| crystal | theory | remark | mean bond distance [Å] |
|---|---|---|---|
| a-La–Si–B (29 at.% La, 50 at.% Si and 21 at.% B, 2.604 g/cc) | ML-r2SCAN+rVV10 | a learned potential made the glass | 2.435 |
| Ca–Ti–B metallic glass (77 at.% Ca, 18 at.% Ti and 5 at.% B) | ML-r2SCAN | a learned potential made the glass | 3.558 |
| a-Si-Sr-Mg-O-N (cation ratio Si:Sr:Mg = 69:22:9, N/(N+O) = 0.34) | ML-r2SCAN+rVV10 | a learned potential made the glass | 2.024 |
| a-LaSiAlOx (La:Si:Al = 41:34:25) | ML-r2SCAN+rVV10 | a learned potential made the glass | 2.150 |
| a-SiCaBOx (Si:Ca:B = 59:21:20) | ML-r2SCAN+rVV10 | a learned potential made the glass | 1.814 |
| a-TaMgTiGeOx (Ta:Mg:Ti:Ge = 32:27:25:16) | ML-r2SCAN+rVV10 | a learned potential made the glass | 1.957 |
| amorphous Al89In11 oxide | ML-r2SCAN+rVV10 | a learned potential made the glass | 1.859 |
| a-ZnZrInGaOx (Zn:Zr:In:Ga = 29:29:25:17) | ML-r2SCAN+rVV10 | a learned potential made the glass | 2.065 |
| amorphous W58Co42 | ML-r2SCAN | a learned potential made the glass | 2.713 |
| a-HfAlNbTaOx (Hf:Al:Nb:Ta = 36:30:24:10) | ML-r2SCAN+rVV10 | a learned potential made the glass | 1.991 |
| Fe–Ta–P–C metallic glass (56 at.% Fe, 9 at.% Ta, 29 at.% P and 6 at.% C) | ML-r2SCAN | a learned potential made the glass | 2.524 |
| a-ZrZnBOx (Zr:Zn:B = 80:14:6) | ML-r2SCAN+rVV10 | a learned potential made the glass | 2.096 |
| a-ZnSnGaOx (Zn:Sn:Ga = 36:34:30) | ML-r2SCAN+rVV10 | a learned potential made the glass | 1.995 |
| a-GeZnPOx (Ge:Zn:P = 72:18:10) | ML-r2SCAN+rVV10 | a learned potential made the glass | 1.777 |
| a-Si–Sb–Te (28 at.% Si, 34 at.% Sb and 38 at.% Te) | ML-r2SCAN+rVV10 | a learned potential made the glass | 2.670 |
| amorphous Nb31Mo28Ti23Si18 oxide | ML-r2SCAN+rVV10 | a learned potential made the glass | 1.868 |
| a-TaZrSiHfOx (Ta:Zr:Si:Hf = 36:27:21:16) | ML-r2SCAN+rVV10 | a learned potential made the glass | 1.982 |
| a-As–Sb–Te–Se (34 at.% As, 25 at.% Sb, 22 at.% Te and 19 at.% Se) | ML-r2SCAN+rVV10 | a learned potential made the glass | 2.663 |
| amorphous Ge36Te41S23 | ML-r2SCAN+rVV10 | a learned potential made the glass | 2.510 |
| amorphous P31Nb30Zr25As14 oxide | ML-r2SCAN+rVV10 | a learned potential made the glass | 1.887 |
| amorphous Al58Zr25Ti17 oxide | ML-r2SCAN+rVV10 | a learned potential made the glass | 1.935 |
| a-Ge–As–Se (6 at.% Ge, 28 at.% As and 66 at.% Se) | ML-r2SCAN+rVV10 | a learned potential made the glass | 2.411 |
| a-Ga–Ge–Se–S (41 at.% Ga, 15 at.% Ge, 17 at.% Se and 27 at.% S) | ML-r2SCAN+rVV10 | a learned potential made the glass | 2.417 |
| Mo–Ta–Si metallic glass (62 at.% Mo, 34 at.% Ta and 4 at.% Si) | ML-r2SCAN | a learned potential made the glass | 2.923 |